Estimates, from a fitted model

# ML-estimated isotropic shear modulus [GPa]; ML-estimated highest phonon frequency [wavenumbers]; ML-estimated volume per atom [Å³ per atom]; ML-estimated Debye temperature [K]; ML-estimated total thermal conductivity [W/(m K)]
Ru$_4$Sb$_{7.7}$Ge$_{4.3}$, 57, 266, 21, 291, 5.7
RbY2, 7.2, 146, 46, 147, 4.9
Al$_5$Mg$_4$Rh intermetallic, 40.7, 374, 18.0, 428, 32
Fe$_2$OS$_2$, 32.2, 614, 16.1, 341, 4.7
Ba$_{0.42}$Ni$_4$Sb$_{8.5}$Sn$_{3.5}$, 43.2, 211, 23, 263, 16
CaIn$_2$Ni intermetallic, 31.7, 220, 21, 257, 32
YbMn$_3$O$_{12}$ (ytterbium manganese oxide) (P6$_3$/m, #176), 14.4, 1030, 15.7, 259, 2.9
Ba$_{0.92}$Ni$_4$Sb$_{3.9}$Ge$_{8.1}$, 50, 253, 19.4, 324, 17
Nd$_{15}$Al$_{14}$S$_{19}$ (neodymium aluminum sulfide), 44.1, 366, 22, 330, 13
Ta2SnC (P63/mmc), 85, 617, 15.3, 299, 31
Na5Tb3F14, 31.4, 478, 13.1, 373, 2.3
Ti2C0.736O0.184, 106, 660, 13.1, 593, 25
Nb$_{0.981}$B$_{1.88}$Pd$_{0.12}$, 190, 822, 9.5, 753, 50
VCuC$_2$O$_6$, 40.4, 1489, 9.8, 473, 4.4
ZnTiFe$_2$Sb$_2$ (zinc titanium iron antimonide), 50.1, 286, 17.5, 315, 6.3
KBiCl4O12, 11.1, 1082, 15.6, 223, 1.0
Cu$_2$Ga$_{0.04}$Ge$_{0.96}$Se$_3$, 22.1, 283, 22, 242, 1.6
BeB$_2$O$_4$, 133, 1310, 7.6, 1074, 34
Nb0.2748Mo0.6412B2, 197, 875, 8.6, 749, 51
Ge$_{0.8}$Si$_{0.2}$C$_{1.017}$B$_{0.015}$ (P6$_3$mc, #186), 145, 940, 11.9, 731, 90
MgPPt$_5$ (P4/mmm, #123), 79, 343, 15.0, 271, 27
Co$_{1.97}$Pr$_{1.03}$O$_4$ (cobalt praseodymium oxide), 58, 661, 11.7, 413, 3.8
Mg$_{0.06}$Ca$_{0.94}$O (magnesium calcium oxide) (Fm$\bar{3}$m, #225), 80, 398, 13.6, 648, 14
Sn$_2$BrF$_3$, 8.5, 395, 21, 151, 1.0